Estimates, from a fitted model

Columns: ML-estimated C_44 [GPa]; ML-estimated bulk modulus K [GPa]; ML-estimated Debye characteristic temperature [K]
SrYb3B2As3S16 is 18.1 36 243
LiCaF3 is 45.2 75 548
HfTa2 is 37.4 150 189
Rb4Cr6CO22 is 8.8 22 235
ZrN0.188C0.752 is 174 230 681
CrNbMn is 84 190 445
La4PdCo is 12.9 42 156
FeZnCu2 is 93 130 315
SrLiF3 is 50 79 470
ZrCdBr6 is 8.5 15 143
CaIn3 is 23.9 43 199
VTiF6 is 31.4 30 390
CeIn5Cu is 34.3 65 216
RbBaF3 is 14.0 38 245
SiAu is 41.2 110 233
SiW3 [Pm-3n] is 137 300 440